A fitted model's guesses (not first-principles results).

K2Ti4O9 (potassium tetratitanate) [P21/m], T = 300 K by ML-r2SCAN meta-GGA -> lattice thermal conductivity in 100 nm grains 1.83 W/(m K)
InP3 [Cm], at 300 K by ML-r2SCAN+rVV10 -> lattice thermal conductivity in 100 nm grains 2.68 W/(m K)
ScCa2PO6 [P21/c], T = 300 K by ML-r2SCAN meta-GGA -> lattice thermal conductivity in 100 nm grains 4.5 W/(m K)
Ag3Gd2RbSe5 [Cmcm], T = 300 K by ML-r2SCAN+rVV10 -> lattice thermal conductivity in 100 nm grains 0.66 W/(m K)
V2SrBaKGeO9 [P21/m], T = 300 K by ML-r2SCAN+U -> lattice thermal conductivity in 100 nm grains 1.23 W/(m K)
InCsS2 [R-3m], T = 300 K by ML-r2SCAN+rVV10 -> lattice thermal conductivity in 100 nm grains 1.62 W/(m K)
CaGe2P2 [P42mc], T = 300 K by ML-r2SCAN meta-GGA -> lattice thermal conductivity in 100 nm grains 1.27 W/(m K)
Pr2O2Se (praseodymium oxyselenide) [I4/mmm], T = 300 K by ML-r2SCAN meta-GGA -> lattice thermal conductivity in 100 nm grains 6.1 W/(m K)
SrTiF6 (strontium hexafluorotitanate) [P-4m2], T = 300 K by ML-r2SCAN meta-GGA -> lattice thermal conductivity in 100 nm grains 1.07 W/(m K)
Al2SbP [I-42d], T = 300 K by ML-r2SCAN+rVV10 -> lattice thermal conductivity in 100 nm grains 9.1 W/(m K)
NaSiB3 [R-3m], T = 300 K by ML-r2SCAN meta-GGA -> lattice thermal conductivity in 100 nm grains 10.8 W/(m K)
CrSiSe3 [R-3], at 300 K by ML-r2SCAN+rVV10 -> lattice thermal conductivity in 100 nm grains 7.8 W/(m K)
ZnNdPO [R-3m], T = 300 K by ML-r2SCAN meta-GGA -> lattice thermal conductivity in 100 nm grains 4.9 W/(m K)
ZnCa2SrF8 [P-1], T = 300 K by ML-r2SCAN meta-GGA -> lattice thermal conductivity in 100 nm grains 1.68 W/(m K)
SnCa2S4 [P21/c], T = 300 K by ML-r2SCAN+rVV10 -> lattice thermal conductivity in 100 nm grains 0.85 W/(m K)
MnDyO4 [P4/nbm], T = 300 K by ML-r2SCAN meta-GGA -> lattice thermal conductivity in 100 nm grains 4.23 W/(m K)
wurtzite-derived MoZn3N4, T = 300 K by ML-r2SCAN meta-GGA -> lattice thermal conductivity in 100 nm grains 11.2 W/(m K)
Ac2CF2 [P-3m1], T = 300 K by ML-r2SCAN meta-GGA -> lattice thermal conductivity in 100 nm grains 3.23 W/(m K)
Sm2O3 (samarium oxide) [P21/c], T = 300 K by ML-r2SCAN meta-GGA -> lattice thermal conductivity in 100 nm grains 2.39 W/(m K)
SnMnCa [P4/nmm], T = 300 K by ML-r2SCAN meta-GGA -> lattice thermal conductivity in 100 nm grains 2.99 W/(m K)
BiAl2As [I41md], T = 300 K by ML-r2SCAN meta-GGA -> lattice thermal conductivity in 100 nm grains 5.4 W/(m K)
SrBaZnP2 [Cmc21], at 300 K by ML-r2SCAN+rVV10 -> lattice thermal conductivity in 100 nm grains 1.18 W/(m K)
Sr2ZnO3 [Imm2], at 300 K by ML-r2SCAN meta-GGA -> lattice thermal conductivity in 100 nm grains 3.87 W/(m K)
CuK2SeO [Immm], T = 300 K by ML-r2SCAN meta-GGA -> lattice thermal conductivity in 100 nm grains 1.86 W/(m K)